Estimates for ideal, clean interfaces

Compound	Method	Remark	Result
YH₂(110) (Fm3̄m) with a ZrTe(101̄1) (P6̄m2) overlayer	surrogate r2SCAN+rVV10	-	work of separation (WoS) 1.94 J m-2
CaS(100) (Fm3̄m) with a LaCu₂(101̄1) (P6/mmm) overlayer	surrogate r2SCAN+rVV10	this method failed a lab check: work of separation	work of separation (WoS) 0.93 J m-2
P63/mmc Mg(0001) on Im-3m Ta(111)	surrogate r2SCAN+rVV10	-	work of separation (WoS) 2.55 J m-2
TbMg(110) (Pm3̄m) with a HfRu(110) (Pm3̄m) overlayer	surrogate r2SCAN+rVV10	-	work of separation (WoS) 2.93 J m-2
TaIr₃(111) (Pm3̄m) with an AlTi₄N₃(0001) (P6₃/mmc) overlayer	surrogate r2SCAN+rVV10	-	work of separation (WoS) 5.73 J m-2
NdCd(100) (Pm3̄m) with a Fe₄N(110) (Pm3̄m) overlayer	surrogate r2SCAN+rVV10	-	work of separation (WoS) 3.36 J m-2
ScSe(100) (Fm3̄m) with an IrO₂(101) (P4₂/mnm) overlayer	surrogate r2SCAN+rVV10	-	work of separation (WoS) 3.61 J m-2
SrCO₃(001) (Pnma) with a SnF₃(111) (Fm3̄m) overlayer	surrogate r2SCAN+rVV10	-	work of separation (WoS) 0.88 J m-2
CsAgO(100) (I4/m) with a PbI₂(0001) (P6₃mc) [4H polytype] overlayer	surrogate r2SCAN+rVV10	-	work of separation (WoS) 0.16 J m-2
TaSi₂(0001) (C40 type) covered by Al(111)	surrogate r2SCAN+rVV10	this method has passed no lab check, and failed one on pairs that react	interfacial cleavage energy 2.94 J m-2
Co₂Si(001) (Pnma) with a LiTl(100) (Pm3̄m) overlayer	surrogate r2SCAN+rVV10	-	work of separation (WoS) 2.01 J m-2
I4/mcm Zr2Ni(110) on Fm-3m HfB12(111)	surrogate r2SCAN+rVV10	-	work of separation (WoS) 6.94 J m-2
Pnma Ir2Si(001) on R-3m RbTmS2(10-11)	surrogate r2SCAN+rVV10	this method failed a lab check: work of separation	work of separation (WoS) 1.04 J m-2
WSi₂(101) (molybdenum disilicide type) covered by AgMg(110)	surrogate r2SCAN+rVV10	this method has passed no lab check, and failed one on pairs that react	interfacial cleavage energy 2.18 J m-2
SmSI(0001) (R3̄m) with a Ta(110) (Im3̄m) overlayer	surrogate r2SCAN+rVV10	this method failed a lab check: work of separation	work of separation (WoS) 0.78 J m-2
RhF₃(011̄2) (R3̄c) with a ZrS₃(001) (P2₁/m) overlayer	surrogate r2SCAN+rVV10	-	work of separation (WoS) 0.48 J m-2
P-3m1 MgI2(0001) on F-43m InP(110)	surrogate r2SCAN+rVV10	-	work of separation (WoS) 0.18 J m-2
N-terminated TaN(112̄1) (ε-TaN structure) covered by Ir(111)	surrogate r2SCAN+rVV10	this method has passed no lab check, and failed one on pairs that react	interfacial cleavage energy 3.25 J m-2
RbLuO₂(0001) (R3̄m) with a Na(110) (Im3̄m) overlayer	surrogate r2SCAN+rVV10	this method failed a lab check: work of separation	work of separation (WoS) 0.14 J m-2
Fm-3m ThSe(100) on Fm-3m NdN(100)	surrogate r2SCAN+rVV10	this method failed a lab check: work of separation	work of separation (WoS) 0.94 J m-2
P4/mbm YB4(001) on I4/mmm Ca4As2O(001)	surrogate r2SCAN+rVV10	this method failed a lab check: work of separation	work of separation (WoS) 2.07 J m-2
C2/m CoGe(001) on Fm-3m La(111)	surrogate r2SCAN+rVV10	-	work of separation (WoS) 3.56 J m-2
RuO₂(101) (rutile type) covered by Au(001)	surrogate r2SCAN+rVV10	this method has passed no lab check, and failed one on pairs that react	interfacial cleavage energy 1.24 J m-2
P4/mbm Mo3B2(100) on I41md TaP(101)	surrogate r2SCAN+rVV10	-	work of separation (WoS) 4.06 J m-2
SrF₂(111) (Fm3̄m) with a SnF₄(001) (I4/mmm) overlayer	surrogate r2SCAN+rVV10	-	work of separation (WoS) 0.19 J m-2
Fd-3m HfW2(110) on P-4m2 Si3Ge(112) [diamond structure (110)]	surrogate r2SCAN+rVV10	this method failed a lab check: work of separation	work of separation (WoS) 4.91 J m-2
KCl(100) (Fm3̄m) with a Ru₂Si(010) (Pnma) overlayer	surrogate r2SCAN+rVV10	this method failed a lab check: work of separation	work of separation (WoS) 0.49 J m-2
V₂AlC(0001) (P6₃/mmc) with a ScPt₃(100) (Pm3̄m) overlayer	surrogate r2SCAN+rVV10	-	work of separation (WoS) 5.39 J m-2
Nb₃Te(100) (Pm3̄n) with a HfRu(100) (Pm3̄m) overlayer	surrogate r2SCAN+rVV10	-	work of separation (WoS) 4.57 J m-2
Ta(110) (Im3̄m) with a CoPt(101) (P4/mmm) overlayer	surrogate r2SCAN+rVV10	-	work of separation (WoS) 5.32 J m-2
PdAs₂(111) (Pa3̄) with an YCu₅(0001) (P6/mmm) overlayer	surrogate r2SCAN+rVV10	-	work of separation (WoS) 2.93 J m-2
GaSe(0001) (P6̄m2) with a SrMg(111) (Pm3̄m) overlayer	surrogate r2SCAN+rVV10	this method failed a lab check: work of separation	work of separation (WoS) 0.65 J m-2